Rough figures, taken from calculations and perturbed at random

approximate HSE06 predicts that the Al–Ta complex (Al_Hf–Ta_Hf) in ferroelectric orthorhombic HfO2 (remark: some electrons of Al_Hf–Ta_Hf(-6) may be the host's own; Al_Hf–Ta_Hf(-6) may not be converged; some electrons of Ta_Hf(-5) may be the host's own; Ta_Hf(-5) may not be converged) has an Eb for Al_Hf¹⁻ + Ta_Hf⁵⁻ → (Al_Hf–Ta_Hf)⁶⁻ (positive = bound) of -0.33 eV.
approximate HSE06 gives B on C's site next to B on C's site in 3C-SiC in F-43m a (0/1-) level relative to the valence band maximum of 1.19 eV.